monoclinic C5H5BClF4N (C2/c, No. 15) was studied in ML-DFT-HSE06, where its estimated bandgap energy equals 4.81 eV. Within ML-DFT-HSE06, C2H6N8Ba4 (P-1) is found to have an estimated bandgap energy of 3.47 eV.